A fitted model's guesses for materials that may not exist (not simulated directly):

[ML-DFT-r2SCAN] tetragonal Sr4SbPO (I4mm, tetragonal): effective mass of holes in the c direction = 2.25 mₑ
[ML-r2SCAN+U] rhombohedral ZnCr2TiS6 (R3, rhombohedral): effective mass of holes in the c direction = 1.12 mₑ
[ML-r2SCAN+rVV10] orthorhombic Na4F3I (Cmmm, orthorhombic): effective mass of holes in the c direction = 6.5 mₑ
[ML-r2SCAN+rVV10] Na2In6Te7Se2 (P2/c): effective mass of holes in the c direction = 1.47 mₑ
[ML-r2SCAN+rVV10] orthorhombic C4H12Cl4AlAs (Pma2, orthorhombic): effective mass of holes in the c direction = 5.8 mₑ
[ML-r2SCAN+rVV10] tetragonal SbIn2Se4 (P4/nnc, tetragonal): effective mass of holes in the c direction = 2.02 mₑ
[ML-DFT-r2SCAN] BaCuH3 (Cmc21): effective mass of holes in the c direction = 0.86 mₑ
[ML-r2SCAN+rVV10] tetragonal Zn3AsP (I4_1/acd, tetragonal): effective mass of holes in the c direction = 0.78 mₑ
[ML-r2SCAN+rVV10] tetragonal ordered Ba0.8Sr0.2F2 (I4/m, tetragonal): effective mass of holes in the c direction = 5.9 mₑ
[ML-DFT-r2SCAN] orthorhombic Ca3ZnHg4SeO7 (Pca2_1, orthorhombic): effective mass of holes in the c direction = 1.95 mₑ
[ML-DFT-r2SCAN] trigonal KTl3Mo2O8 (P-3m1, trigonal): effective mass of holes in the c direction = 1.24 mₑ
[ML-DFT-r2SCAN] orthorhombic Na4Al2GeTe2F22 (Cmcm, orthorhombic): effective mass of holes in the c direction = 17.6 mₑ
[ML-r2SCAN+U] rhombohedral Cr2(MoO4)3 (R-3, rhombohedral): effective mass of holes in the c direction = 27.3 mₑ
[ML-DFT-r2SCAN] TiCdPa2O8 (I-4m2): effective mass of holes in the c direction = 2.95 mₑ
[ML-r2SCAN+rVV10] tetragonal caesium tetraphenylborate (I-42m, tetragonal): effective mass of holes in the c direction = 12.1 mₑ
[ML-DFT-r2SCAN] K2Cd(SeO4)2·2H2O (P-1): effective mass of holes in the c direction = 6.7 mₑ
[ML-DFT-r2SCAN] triclinic LiAl4GaTe12 (P-1, triclinic): effective mass of holes in the c direction = 1.77 mₑ
[ML-DFT-r2SCAN] triclinic Ca3La6ZrTi2O18 (P1, triclinic): effective mass of holes in the c direction = 6.6 mₑ
[ML-r2SCAN+rVV10] tetragonal CaScClF4 (P4/nmm, tetragonal): effective mass of holes in the c direction = 6.6 mₑ
[ML-r2SCAN+rVV10] orthorhombic SrInI3 (Cmcm, orthorhombic): effective mass of holes in the c direction = 1.11 mₑ
[ML-r2SCAN+rVV10] orthorhombic SrTl2SnSe2Cl2 (C222_1, orthorhombic): effective mass of holes in the c direction = 0.33 mₑ
[ML-DFT-r2SCAN] triclinic KLa2Al2Cu3Se6S2 (P1, triclinic): effective mass of holes in the c direction = 3.0 mₑ
[ML-DFT-r2SCAN] orthorhombic Tl4SnSe4 (Pnma, orthorhombic): effective mass of holes in the c direction = 1.32 mₑ
[ML-DFT-r2SCAN] trigonal BaPm2ScIO9 (P-31c, trigonal): effective mass of holes in the c direction = 5.9 mₑ